Properties predicted by machine learning for known or invented materials:

Q: What does ML-HSE give for MnMgCa₃O₆ in C2/c?
A: The estimated band gap is 4.3 eV.